orthorhombic Ca2Ge (011) covered by cubic TaC (100) | ML-r2SCAN+rVV10 with HSE06 band edges (remark: this method failed a lab check) | electron barrier 0.7 eV
cubic SrTe (100) covered by cubic HoTe (100) | ML-r2SCAN+rVV10 with HSE06 band edges (remark: this method failed a lab check; 4f levels left out) | electron barrier 0.3 eV
cubic RbF (100) covered by fcc Pt (111) | ML-r2SCAN+rVV10 with HSE06 band edges (remark: this method failed a lab check) | electron barrier 4.5 eV
tetragonal BaZrN2 (001) covered by cubic Fe (100) | ML-r2SCAN+rVV10 with HSE06 band edges (remark: this method failed a lab check) | electron barrier 0.0 eV
cubic CaTe (100) covered by δ-Ni2Si (101) | ML-r2SCAN+rVV10 with HSE06 band edges (remark: this method failed a lab check) | electron barrier 0.8 eV
Fm-3m Ni(100) on R-3c InF3(01-12), fit 2 | ML-r2SCAN+rVV10 with HSE06 band edges (remark: this method failed a lab check) | electron barrier 1.0 eV
orthorhombic PbCl2 (100) covered by AlB2-type ThNi2 (0001), coincidence cell 3 | ML-r2SCAN+rVV10 with HSE06 band edges (remark: this method failed a lab check) | electron barrier 1.5 eV
defect chalcopyrite ZnAl2Se4 (100) covered by AlB2-type YSi2 (11-20) | ML-r2SCAN+rVV10 with HSE06 band edges (remark: this method failed a lab check) | electron barrier 0.9 eV
BeMgTe2 (001) (P-4m2) [zincblende (100)] covered by rock-salt ThP (100) | ML-r2SCAN+rVV10 with HSE06 band edges (remark: this method failed a lab check) | electron barrier 0.9 eV
tetragonal AgInSe2 (110) covered by hexagonal Mo2GaC (0001) | ML-r2SCAN+rVV10 with HSE06 band edges (remark: this method failed a lab check) | electron barrier -0.4 eV
fluorite ThO2 (111) covered by hexagonal Ti2GaC (10-10) | ML-r2SCAN+rVV10 with HSE06 band edges (remark: this method failed a lab check) | electron barrier 1.8 eV
tetragonal La2O2Te (101) covered by hexagonal Tm (10-11), coincidence cell 2 | ML-r2SCAN+rVV10 with HSE06 band edges (remark: this method failed a lab check; 4f levels left out) | electron barrier 0.4 eV